Zr3Sc2Ti4O12 (P-1) by ML-r2SCAN+rVV10 => bulk modulus 181 GPa
MnCr2Co3N6 (Pbam) by ML-r2SCAN => bulk modulus 235 GPa